# Learned estimates of DFT results for known or invented materials

* SrCa3Y3Ni15P11 (Fm-3m): ML-DFT (r2SCAN) bulk modulus 133 GPa
* a-(Ta2O5)0.88(Ga2O3)0.08(Nb2O5)0.04: ML-DFT (r2SCAN) (remark: a learned potential made the glass) static dielectric constant 18.0
* As2Te3 (001) on a KLaO2 (0001) substrate: ML-r2SCAN+rVV10 (remark: this method failed a lab check) work of separation 0.30 J/m²
* Cr2RuS5 (C2/c, no. 15): ML-r2SCAN+rVV10 hole mass 1.19 m_e
* Se2TeZn3 (Cc, no. 9): ML-DFT (r2SCAN) shear modulus 28.5 GPa
* AgAs3 (R-3m, no. 166): ML-r2SCAN+rVV10 (remark: without LO-TO splitting) highest zone-center phonon frequency 227 cm⁻¹
* SN2C2 (Cmce): ML-DFT-PBEsol bulk modulus 8.0 GPa
* TiRh3 in contact with Ge (110): ML-r2SCAN with HSE06 band edges (remark: this method failed a lab check) electron barrier 0.60 eV
* Cs3F5IrO (I4mm, no. 107): ML-DFT (r2SCAN) mean electron effective mass 15.2 electron masses
* AsN3OZn3 (R3m, no. 160): ML-DFT (r2SCAN) electronic permittivity 5.52
* CuHgSeI (Pmma): ML-r2SCAN+rVV10 (remark: without LO-TO splitting) highest zone-center phonon frequency 234 cm⁻¹
* boron in iridium at 900 K: ML-DFT (r2SCAN) free energy of segregation to grain boundaries -1.59 eV